Estimates, from a fitted model

# ML-estimated bulk modulus [GPa]
Cr0.4Al0.6F3, 53
Zr7Rh3, 118
Eu2S2O7 (space group Fd-3m, no. 227), 74
YV2PO9, 87
NaH6IrS, 23.2
Tl1.79Cd0.21Ni2O7, 163
Sc2Cu5B2Cr, 138
Zn3Bi2, 46.4
Sb(Tb3O4)2, 116
SiCu2, 134
Co(BrO3)2 (space group P21, no. 4), 23.0
Hf3NbSn6F29, 30.2
Ge0.91Sn0.09, 72
LaNdO3, 132
Mg0.85Fe0.15O, 163
CPt3, 238
Zr12N13, 217
BaTb2PbO6, 129
In2TeI (space group C2/m, no. 12), 24.3
Ta0.06Nb2.94B2, 250
Fe0.94Pt0.06, 160
B0.2Bi0.8AsO4, 79
Tl3Fe2Pb3S4Cl7, 26.9
Mg8In2Co, 47.6